## orthorhombic Bi3 Pb1 Sr1 [Pbcm]
ML-r²SCAN+rVV10 results
ρλ along the most favorable axis: 18.6 ×10⁻¹⁶ Ω m²

## tetragonal Ni4 Pt8 Y1 [I4/mmm]
ML-r2SCAN meta-GGA results
ρλ along the most favorable axis: 11.5 ×10⁻¹⁶ Ω m²

## orthorhombic Mg2 Y1 Zn10 [Fmmm]
ML-r2SCAN meta-GGA results
ρλ along the most favorable axis: 12.6 ×10⁻¹⁶ Ω m²

## orthorhombic Al1 Au2 Ba4 Cu1 [C222]
ML-r²SCAN+rVV10 results
ρλ along the most favorable axis: 26.2 ×10⁻¹⁶ Ω m²

## AgSbSe [Cmmm]
ML-r²SCAN+rVV10 results
ρλ along the most favorable axis: 17.3 ×10⁻¹⁶ Ω m²

## tetragonal Ag2 Al4 Ba1 Si1 [P4/nmm]
ML-r2SCAN meta-GGA results
ρλ along the most favorable axis: 16.0 ×10⁻¹⁶ Ω m²

## hexagonal Co2 Ga3 Sr1 [P6/mmm]
ML-r2SCAN meta-GGA results
ρλ along the most favorable axis: 25.2 ×10⁻¹⁶ Ω m²

## trigonal As6 Er1 La2 Tb1 Y2 [P-3m1]
ML-r²SCAN+rVV10 results
ρλ along the most favorable axis: 144 ×10⁻¹⁶ Ω m²

## monoclinic Au9 Y1 Zn3 [C2/m]
ML-r2SCAN meta-GGA results
ρλ along the most favorable axis: 13.0 ×10⁻¹⁶ Ω m²

## tetragonal As1 Nb1 Pd5 [I41md]
ML-r2SCAN meta-GGA results
ρλ along the most favorable axis: 16.4 ×10⁻¹⁶ Ω m²

## La3Mg8Ga4Ir2 [I-42m]
ML-r2SCAN meta-GGA results
ρλ along the most favorable axis: 22.2 ×10⁻¹⁶ Ω m²

## tetragonal Ba2 Ge1 Mo7 [P-4m2]
ML-r2SCAN meta-GGA results
ρλ along the most favorable axis: 17.9 ×10⁻¹⁶ Ω m²

## rhombohedral Ga4 Mg9 Sr1 Zn2 Zr2 [R3m]
ML-r2SCAN meta-GGA results
ρλ along the most favorable axis: 24.4 ×10⁻¹⁶ Ω m²

## orthorhombic Co1 Ru2 Zr3 [Cmmm]
ML-r2SCAN meta-GGA results
ρλ along the most favorable axis: 14.6 ×10⁻¹⁶ Ω m²

## tetragonal Bi1 Zn2 Zr5 [I4/mcm]
ML-r2SCAN meta-GGA results
ρλ along the most favorable axis: 23.0 ×10⁻¹⁶ Ω m²

## monoclinic As4 Ba2 Pd16 Pu6 Zn3 [C2/c]
ML-r2SCAN meta-GGA results
ρλ along the most favorable axis: 35.0 ×10⁻¹⁶ Ω m²